{"compound": "Be4SeO7", "space_group": "P63mc, No. 186", "system": "migration of the Be vacancy, ion charge: 2, path: the easiest", "method": "ML-HSE06 on a learned potential's paths", "migration barrier [eV]": 1.9}